Rough figures, taken from calculations and perturbed at random.

With approximate HSE06, the metastable transition level below conduction band (+1/0) for Mg on Zr's site next to interstitial H in monoclinic ZrO2 (P21/c) (remark: the host may rearrange around Mg_Zr–H_i(+1)) is 3.51 eV.
The short answer is that the approximate HSE06 binding energy (positive if they attract) (between neutral defects) for a defect pair of a substitutional Al impurity at the Zr site and a substitutional F impurity at the O site (AlZr–FO) in ordered Hf₀.₅Zr₀.₅O₂ (Pc, No. 7, an ordered alloy) is about 5.26 eV.
The approximate HSE06 number for the migration barrier (along [1 0 1]) of diffusion of interstitial Pt in monoclinic ZrO₂ (q=+2) is 3.89 eV.
Note on a Σ3(112) tungsten boundary with one H atom inserted in cavity 1 and another in cavity 3: segregation energy per defect with approximate r2SCAN is -0.9 eV.
